Surrogate-model predictions

compound	functional	remark	work of separation [J m-2]
cubic RhSi(100)/hexagonal Nb3S4(10-10)	ML-estimated r²SCAN+rVV10	-	1.78
hexagonal Nb2AlC(0001)/cubic YB12(111)	ML-estimated r²SCAN+rVV10	-	8.29
cubic Fe(110)/cubic Ag2O(110)	ML-estimated r²SCAN+rVV10	this method failed a lab check: work of separation	3.11
rhombohedral Sb(01-15)/hexagonal Co(0001)	ML-estimated r²SCAN+rVV10	-	2.02
I4/mcm W2B(001) on Pm-3m ScF3(100)	ML-estimated r²SCAN+rVV10	this method failed a lab check: work of separation	0.95
Cmcm ScSi(010) on P63/m Nb3S4(10-10)	ML-estimated r²SCAN+rVV10	-	1.61
P42/nmc HfO2(101) on Immm CsS(011)	ML-estimated r²SCAN+rVV10	-	0.39
P21/m TiS3(001) on P41212 SiO2(001)	ML-estimated r²SCAN+rVV10	-	0.37
Fe(110) on top of Sc-terminated ScB2(11−21) (aluminium diboride structure)	ML-estimated r²SCAN+rVV10	this method has passed no lab check, and failed one on pairs that react	3.39
bcc W(110)/cubic BaO(100)	ML-estimated r²SCAN+rVV10	this method failed a lab check: work of separation	1.19
fcc Ag(111)/cubic CoGa(111)	ML-estimated r²SCAN+rVV10	-	2.51
Mg(0001) on top of LiYF4(101) (scheelite structure)	ML-estimated r²SCAN+rVV10	this method failed a lab check: a work of adhesion's change between two substrates	0.37